Source of all values: a machine-learned model estimating the named method's output, not calculations or measurements. Some random noise has been added.

System: an interface between Re (hcp) and SiGe (110) containing the As-on-Si substitution (remark: an idealized interface); functional: ML-r2SCAN; segregation energy per atom (most stable interface position minus a position inside the semiconductor): about -0.7 eV.
Result for the nearest-neighbour configuration of S substituting for Mo and the In-on-Te substitution in monolayer MoTe2, ML-HSE06 level, defect binding energy (pair and separate parts all uncharged, positive means bound): 2.5 eV.
In this work, the complex binding energy for neutral defects (positive if bound) for Br on O's site next to interstitial Pd in tetragonal SrTiO3 (I4/mcm) at the ML-HSE06 level is about 0.38 eV.
For an interstitial Hf atom at the junction of ZrVSi and SiGe (110) (remark: an idealized interface), the interfacial segregation energy expected from ML-r2SCAN is -2.71 eV.
We report the ML-HSE06 binding energy of the complex (neutral defects, positive if bound) for C on a lattice site neighboring Re on a lattice site in elemental silicon (Si) as 0.8 eV.
As for the boron-calcium pair (B_Si–Ca_Si) in Si-I, the binding energy (positive if they attract) (between neutral defects) with ML-HSE06 comes out at 0.97 eV.
This section concerns a P–Bi defect pair (PO–BiSn) in cassiterite (tin(IV) oxide), whose binding energy of the complex for neutral pair from neutral constituents (> 0 is attractive) in ML-HSE06 is 3.26 eV.
Applied to the (Zr$_\text{i}$–As$_\text{Se}$) defect complex in 2H-WSe$_{2}$, ML-HSE06 gives the E$_{bind}$ (neutral defects, isolated defects minus complex) as 1.88 eV.
Question: For an interface holding 11.7 atoms/nm² of H between Ag (111) and TiSi2 (111) (C49 type) (remark: not checked against measurements), what is the relaxed work of separation in ML-r2SCAN? Answer: about 0.76 J/m2.
Modelling a single Cl interstitial at the interface between HfMo2 and Si (001) (remark: an idealized interface) with ML-r2SCAN, one finds that the interfacial segregation energy is -4.29 eV.
For reference, the ML-r2SCAN+rVV10 work of adhesion (energy per area to part the interface into relaxed surfaces, leaving the impurity where the energy is lower) for Ag (001)/delafossite-type PdCoO2 (01-12) with B at 0.80 monolayer coverage between film and substrate (remark: this method has passed no lab check, and failed one on pairs that react) is about 0.66 J/m2.
For one N atom in place of a host Si atom at the buried interface of Ir-covered Si (111) (remark: an idealized interface), we find the ML-r2SCAN bulk-to-interface segregation energy to be -2.3 eV.
